{"compound": "ThSc₃AlCu₁₁ intermetallic", "space_group": "Pmmn", "method": "ML-r2SCAN", "resistivity times mean free path [×10⁻¹⁶ Ω m²]": 15.7}